Specification: ML-estimated volume per atom of Ti<sub>2</sub>AgH<sub>7</sub>C<sub>4</sub>O<sub>3</sub>, 11.29 Å³